Properties predicted by machine learning for known or invented materials (not first-principles results).

ML-DFT (r2SCAN) run on V₃Ga₂PPd₁₅ [P4̄m2, #115] finished: bulk modulus = 181 GPa
ML-DFT (r2SCAN) run on Mg2BeIrO6 [P21/c] finished: estimated band gap = 0.41 eV
ML-r2SCAN+rVV10 run on C₆H₈FPO₂ [P2₁/c, #14] finished: formation energy = -0.52 eV per atom
ML-r2SCAN+rVV10 run on KLaO₂ [R3̄m, #166] (remark: without LO-TO splitting) finished: highest zone-center phonon frequency = 431 cm⁻¹
ML-G0W0 with spin-orbit coupling run on orthorhombic barium metaniobate [C222₁, #20] finished: estimated band gap = 4.73 eV
ML-r2SCAN+rVV10 run on CrGe₂TeSe₈ [P1̄, #2] finished: bulk modulus = 24.3 GPa
ML-r2SCAN with HSE06 band edges run on trilithium niobate [C2/c, #15], antisite Nb on the Li sublattice (Nb(Li)) (remark: further charges may be stable) finished: transition level above valence band (0/-1) = 4.54 eV
ML-DFT (r2SCAN) run on ScIn3 on O-terminated diamond(001) finished: interface energy = -4.42 J/m²